# Estimates from a network trained on simulations for known or invented materials (not first-principles results)

CrF2 (space group Cmce) | ML-PBEsol+U | ion-clamped dielectric constant: 2.7